Calculated results with some random noise added

1. bixbyite In2O3 (space group Ia-3), substitutional W on the In sublattice beside Al replacing an In atom: approximate HSE06 pair binding energy at total charge +3 -0.51 eV
2. litharge-type SnO, nearest-neighbor pair of an Y_Sn substitution and a F atom occupying an O site: approximate HSE06 (remark: F_O–Y_Sn(+2) has rearranged away from the named sites) reaction energy gain for F_O(+1) + Y_Sn(+1) → F_O–Y_Sn(+2) 0.28 eV
3. monoclinic HfO2, substitutional C on the O site in the first coordination shell of H at an interstitial site: approximate HSE06 equilibrium binding energy at the conduction band's bottom -0.44 eV
4. alpha-quartz SiO2 (space group P3221), carbon in place of one silicon atom paired with gallium on the silicon site: approximate HSE06 binding energy at E_F = mid-gap 0.68 eV
5. zinc-blende GaAs (space group F-43m), Zn occupying one Ga site with the Ga monovacancy as its nearest neighbour: approximate HSE06 (remark: Zn_Ga–v_Ga(0) can rearrange into a lower defect; the host may rearrange around Zn_Ga–v_Ga(0); Zn_Ga–v_Ga can rearrange into a lower defect; v_Ga can rearrange into a lower defect) binding energy, neutral complex from neutral partners 0.68 eV
6. rutile SnO2 (space group P42/mnm), N_O-H_i pair: approximate HSE06 binding energy (positive if they attract) (N_O(+1) + H_i(+1) → N_O–H_i(+2)) 0.96 eV
7. 4H-SiC, substitutional F on the C sublattice next to Si at a C site: approximate HSE06 complex binding energy, F_C(+1) + Si_C(0) → F_C–Si_C(+1) 1.59 eV
8. ZrSiO4 (space group I41/amd), La on Zr's site next to N on O's site: approximate HSE06 (remark: La_Zr–N_O(+5) may not be converged; the host may rearrange around La_Zr–N_O(+5); N_O(+5) can rearrange into a lower defect; N_O(+5) may not be converged; the host may rearrange around N_O(+5)) pair binding energy (La_Zr(0) + N_O(+5) → La_Zr–N_O(+5)) 0.9 eV